Values estimated by a neural network for materials that may not exist (not calculations)

Compound, Theory, Remark, Electron barrier [eV]
In/β-Ga₂O₃ (010) stack, ML-r2SCAN with HSE06 band edges, this method failed a lab check, 0.8
Hf₃Rh₅/AlGaN₂ (0001) stack, ML-r2SCAN with HSE06 band edges, this method failed a lab check, 1.7
HfIr₃/Si (110) stack, ML-r2SCAN with HSE06 band edges, this method failed a lab check, 0.6
"VPt on Si(001), with segregated S", ML-r2SCAN with HSE06 band edges, this method failed a lab check, 0.6
TaB on SiGe(110), ML-r2SCAN with HSE06 band edges, this method failed a lab check, 0.6
"RuO₂/Si (001) stack, with C segregated at the interface", ML-r2SCAN with HSE06 band edges, this method failed a lab check, 0.5
PdSi/GaN (0001̄) stack, ML-r2SCAN with HSE06 band edges, this method failed a lab check, 0.8
ScRu/CdZnTe₂ (001) stack, ML-r2SCAN with HSE06 band edges, this method failed a lab check, 0.5
YB₂/ZnS (001) stack, ML-r2SCAN with HSE06 band edges, this method failed a lab check, 1.0
PdSn/AlP (110) stack, ML-r2SCAN with HSE06 band edges, this method failed a lab check, 0.9
LaZn₅/β-Ga₂O₃ (100) stack, ML-r2SCAN with HSE06 band edges, this method failed a lab check, 0.1
VPt2 on SiGe(001), ML-r2SCAN with HSE06 band edges, this method failed a lab check, 0.8
YRh₂/CdS (0001̄) stack, ML-r2SCAN with HSE06 band edges, this method failed a lab check, 0.0
NbPd₃/Ga₂AsP (001) stack, ML-r2SCAN with HSE06 band edges, this method failed a lab check, 1.0
YRh/c-BN (110) stack, ML-r2SCAN with HSE06 band edges, this method failed a lab check, 2.6
Yb₃Si₅/GaN (101̄0) stack, ML-r2SCAN with HSE06 band edges, this method failed a lab check, 0.8
NbRh/O-terminated diamond (001) stack, ML-r2SCAN with HSE06 band edges, this method failed a lab check, 3.2
"Nb₄N₅/Si (110) stack, with As segregated at the interface", ML-r2SCAN with HSE06 band edges, this method failed a lab check, 0.4
MgGa₂/4H-SiC (0001̄) stack, ML-r2SCAN with HSE06 band edges, this method failed a lab check, 1.8
HfPt₃/ZnTe (001) stack, ML-r2SCAN with HSE06 band edges, this method failed a lab check, 1.3
TiGa₃/AlGaSb₂ (110) stack, ML-r2SCAN with HSE06 band edges, this method failed a lab check, 0.5
ScPd/GaAs (001) stack, ML-r2SCAN with HSE06 band edges, this method failed a lab check, 0.4
"YCu5 on Si(111), with segregated Er", ML-r2SCAN with HSE06 band edges, this method failed a lab check; 4f levels left out, 0.3
Zr₂Rh/Ga₂AsP (001) stack, ML-r2SCAN with HSE06 band edges, this method failed a lab check, 0.9